# Estimates from a network trained on simulations for real and hypothetical materials (not first-principles results)

* K₂TaO₃Cl [I4mm, no. 107]: ML-r2SCAN effective mass of electrons in the (001) plane 0.39 m_e
* TiNbV₃O₁₀ [P6₃mc, no. 186]: ML-r2SCAN+U+rVV10 effective mass of electrons in the (001) plane 4.1 m_e